# Estimates from a network trained on simulations for possibly hypothetical materials

| compound | symmetry | case | theory | median mean free path (MFP) of heat-conducting phonons [nm] |
|---|---|---|---|---|
| GaNbO6Sr2 | I4/m | 300 K | ML-r2SCAN meta-GGA | 3.0 |
| PSe | P21/c | 300 K | ML-r2SCAN+rVV10 | 9 |
| MgO2Sr | I41/amd | 300 K | ML-r2SCAN meta-GGA | 17 |
| Li2O4Sc | C2/c | 300 K | ML-r2SCAN meta-GGA | 18 |